compound  theory  remark  interfacial work of separation [J/m²]
BL GeBi₂Se₄  ML-r²SCAN+rVV10  this method failed a lab check  0.302
BL AuC₃OH₄Te  ML-r²SCAN+rVV10  this method failed a lab check  0.266
bilayer Nb2Te3  ML-r²SCAN+rVV10  this method failed a lab check  0.369
BL ScCu₂S₄  ML-r²SCAN+rVV10  this method failed a lab check  0.381
bilayer Rh3Se4  ML-r²SCAN+rVV10  this method failed a lab check  0.512
BL YPO₄  ML-r²SCAN+rVV10  this method failed a lab check  0.350
bilayer Nb2PdSe6  ML-r²SCAN+rVV10  this method failed a lab check  0.355
BL ThNI  ML-r²SCAN+rVV10  this method failed a lab check  0.277
BL ScAgP₂Te₆  ML-r²SCAN+rVV10  this method failed a lab check  0.283
BL SnH₄  ML-r²SCAN+rVV10  this method failed a lab check  0.188
BL Sr₂CoO₂Cl₂  ML-r²SCAN+rVV10  this method failed a lab check  0.367
BL NaW₂O₂Br₆  ML-r²SCAN+rVV10  this method failed a lab check  0.242